Estimates, from a fitted model

# ML-estimated total thermal conductivity [W m⁻¹ K⁻¹]; ML-estimated enthalpy of formation [eV/atom]; ML-estimated coefficient of linear thermal expansion [10⁻⁶/K]; ML-estimated volume per atom [Å³ per atom]
MnFGeBiS3 = 0.82 -0.96 11.2 21.7
GeS2Pb (Pnma) = 0.82 -0.47 13.6 23.4
SiPdS3 = 8.3 -0.66 11.6 21.0
zirconium palladium carbide Zr3Pd3C4 = 11.1 -0.61 8.2 13.11
MnO5Ti2 = 3.70 -3.00 8.3 11.51
iron(III) iodide (FeI3) = 1.11 -0.30 28.2 35.6
AlVZn2 intermetallic = 45.0 -0.17 13.1 14.27
As0.9Sb0.1 = 1.81 -0.01 14.7 22.7
potassium aluminum bromide K3Al2Br9 = 0.54 -1.72 36.1 33.9
MgSiN2Yb0.02O0.021S0.009 = 18.9 -1.42 4.2 10.82
AlAs0.97P0.03 = 40.1 -0.60 4.4 22.6
Bi4Se1.8Te1.2 = 0.61 -0.22 15.9 31.6
beryllium arsenide BeAs2 = 22.0 -0.25 7.5 19.03
yttrium manganese sulfide Y2MnS4 = 3.15 -1.98 7.5 23.8
magnesium tin antimonide MgSnSb2 = 4.02 -0.21 5.1 33.6
potassium gallium telluride KGaTe2 = 1.27 -0.82 27.5 32.2
Yb3Sc5O12 = 5.2 -3.89 7.6 12.29
Ni3Sb2S8 = 2.24 -0.38 14.0 18.79
Mg3Co2Si3O12 = 4.43 -2.74 7.5 9.59
MgBiAu = 12.3 -0.32 17.2 23.7
samarium rhenium oxide Sm2Re2O7 = 3.07 -2.69 6.8 12.57
Cs3Bi2Br3I6 = 0.201 -1.12 35.2 44.0
tantalum cobalt phosphide TaCoP = 9.1 -0.81 8.7 12.64
AsSbS3 = 1.04 -0.24 21.8 23.6
La0.34Sr0.66B6 = 30.0 -0.46 5.6 10.26
YV0.85P0.15O4 = 7.5 -3.20 5.0 13.13
MnBiSO = 3.18 -1.07 13.6 18.40
Ge0.16Sn0.84 = 27.6 0.01 10.9 29.7
PdCl = 5.7 -0.47 24.6 20.4
aluminum bismuth selenide AlBiSe = 2.67 -0.54 15.1 28.3
calcium tin telluride Ca0.0299Sn0.9657Te = 2.79 -0.34 19.2 31.8
CuGeN2Yb0.0184Eu0.0016O0.03 (#33) = 13.7 0.03 6.1 11.63